Estimates, from a fitted model

Columns: ML-estimated T_m [kelvin]; ML-estimated heat of formation [eV/atom]; ML-estimated Debye θ [kelvin]
Sb2CdSn: 679 -0.05 197
BiH3: 322 0.28 147
SrNb2: 1491 0.16 205
GePdSb: 994 -0.36 267
K8CeO6: 1195 -1.92 322
cubic Yb3La5O12 (Ia-3d): 2523 -3.78 366
Cs0.75Rb1.25: 329 -0.05 48.5
Ru2CeGe: 1817 -0.62 276